Machine-learning estimates for real and hypothetical materials (not first-principles results):

With ML-r²SCAN+rVV10 with HSE06 band edges, we obtain for tetragonal BaMoO4 (001) covered by GaSe (0001) [P63/mmc] a valence offset (film less substrate) of 2.51 eV.

With ML-r²SCAN+U and HSE06, we obtain for CrAg3O4 (P212121, orthorhombic) an electronic permittivity of 5.81.

Calculations on GeS2 (P-43n) (at 300 K) with ML-r²SCAN+rVV10 yield an isotopically pure lattice thermal conductivity of 4.0 W/(m K).

With ML-HSE06 with spin–orbit coupling, we obtain for the Hg0.5Cd0.5S0.625Se0.375–In0.0625Ga0.9375As0.5Sb0.5 heterointerface, strained to Al0.0625Ga0.9375Sb (110) (remark: this method failed a lab check) a hole barrier from the first layer into the second of -1.07 eV.

Calculations on Ni–Ta–Zr glass (69 at.% Ni, 18 at.% Ta and 13 at.% Zr) with ML-r2SCAN meta-GGA (remark: a learned potential made the glass; the modulus is about 15% above a fully relaxed glass's) yield a Young's modulus of 128 GPa.

With ML-r2SCAN meta-GGA, we obtain for BeMg4Se5 (I-4, tetragonal) (temperature: 300) a mean lattice thermal conductivity with one isotope of each element at 300 K by the Boltzmann equation in r2SCAN of 18.1 W/(m K).

With ML-r²SCAN+rVV10, we obtain for BHfOx glass (B:Hf = 79:21) (remark: a learned potential made the glass) a formation energy of -2.82 eV/atom.

With ML-HSE06 with spin–orbit coupling, we obtain for the InxGa1−xSb (x = 0.0625)–InxGa1−xP (x = 0.8125) heterointerface, strained to InAs (001) (remark: this method failed a lab check) an electron barrier from the first layer into the second of -0.41 eV.

With ML-r2SCAN meta-GGA, we obtain for Ag2In5Sc5S16 (P-1, triclinic) a mean electron mass of 0.95 electron masses.

With ML-r²SCAN+rVV10 with HSE06 band edges, we obtain for NiAl (110) in contact with Sn-terminated orthorhombic perovskite-type CaSnO3 (010) an electron barrier of 1.05 eV.

With ML-r²SCAN+rVV10, we obtain for C12H15NO5 (P21, monoclinic) a bulk modulus of 14.3 GPa.

With ML-r2SCAN meta-GGA, we obtain for Zn19Ga5Rh10 (Immm) an estimated band gap of 0.00 eV.

With ML-r²SCAN+rVV10, we obtain for a (001)-oriented AlSc6Zr2Mg3 surface (I-4, tetragonal) a surface energy of 1.32 J/m².

Calculations on Hf3C2 (R-3m, rhombohedral) with ML-r2SCAN meta-GGA yield an estimated band gap of 0.00 eV.

With ML-r2SCAN meta-GGA, we obtain for ZnSi2B12 (Pnma, orthorhombic) a mean electron mass of 0.63 electron masses.

With ML-BEEF-vdW, on RPBE's structures, we obtain for the (100) surface of GeO2 (P42/mnm) an adsorption energy of Cl by BEEF-vdW of 1.30 eV.